Crystal	Method	Remark	Energy of formation [eV/atom]
amorphous Al0.42Ti0.4Zr0.18O1.79	ML-r2SCAN+rVV10	a learned potential made the glass	-3.33
amorphous N39Ti44W17	ML-r²SCAN	a learned potential made the glass	-1.05
amorphous Si0.62Hf0.23Al0.15O1.925	ML-r2SCAN+rVV10	a learned potential made the glass	-3.13
amorphous Ga13Ag8Se79	ML-r2SCAN+rVV10	a learned potential made the glass	-0.12
amorphous Te0.84Al0.16O1.92	ML-r2SCAN+rVV10	a learned potential made the glass	-1.37
amorphous S29Sb34Te37	ML-r2SCAN+rVV10	a learned potential made the glass	-0.08
amorphous In0.58Sn0.38W0.04O1.75	ML-r2SCAN+rVV10	a learned potential made the glass	-1.80
amorphous H7S93 (ρ = 2.555 g/cm³)	ML-r2SCAN+rVV10	a learned potential made the glass	0.25
amorphous Se42Si10Te48	ML-r2SCAN+rVV10	a learned potential made the glass	-0.03
amorphous Al27W73	ML-r²SCAN	a learned potential made the glass	0.26
amorphous Al49P15Sb36	ML-r2SCAN+rVV10	a learned potential made the glass	-0.21
amorphous Fe21N64Ta15	ML-r²SCAN	a learned potential made the glass	-0.41
amorphous Ta49Al39Bi12 oxide	ML-r2SCAN+rVV10	a learned potential made the glass	-2.93
amorphous Te0.61Sc0.39O1.805	ML-r2SCAN+rVV10	a learned potential made the glass	-2.02
amorphous Se79Si21	ML-r2SCAN+rVV10	a learned potential made the glass	-0.22
amorphous Zn76Al21Ti3 oxide	ML-r2SCAN+rVV10	a learned potential made the glass	-2.02
amorphous Si–C–N–H (49 at.% Si, 27 at.% C, 5 at.% N and 19 at.% H, ρ = 2.369 g/cm³)	ML-r2SCAN+rVV10	a learned potential made the glass	0.05
amorphous Zn54Ag30Ga16 oxide	ML-r2SCAN+rVV10	a learned potential made the glass	-1.36
amorphous As37Ge43Se20	ML-r2SCAN+rVV10	a learned potential made the glass	0.03
amorphous Ge16Si35Te49	ML-r2SCAN+rVV10	a learned potential made the glass	0.07
amorphous Sn0.41Si0.31La0.19In0.09O1.86	ML-r2SCAN+rVV10	a learned potential made the glass	-2.50
amorphous Zn0.55Ge0.26In0.19O1.355	ML-r2SCAN+rVV10	a learned potential made the glass	-1.67
amorphous Nb0.39Si0.26Ta0.26Al0.09O2.28	ML-r2SCAN+rVV10	a learned potential made the glass	-2.93
amorphous Ge26Sb19Se28Te27	ML-r2SCAN+rVV10	a learned potential made the glass	-0.04